Surrogate-model predictions for known or invented materials (not calculations):

ML-r2SCAN gives Ba1 Ge1 Li2 (100) (#59) a workfunction of 2.29 eV.
ML-r2SCAN+rVV10 predicts that K2 S4 Zr1 (010) (#61) has an ionization potential of 4.27 eV.
ML-r2SCAN with hybrid band edges gives amorphous Al0.6Zr0.4O1.7 in contact with 1L-WSe2 (remark: a learned potential made the glass; this method failed a lab check) a conduction band offset (barrier for electrons) of 1.34 eV.
ML-HSE06 predicts that F2 Lu1 O2 Sc1 (#166) has an estimated VBM–CBM gap of 6.30 eV.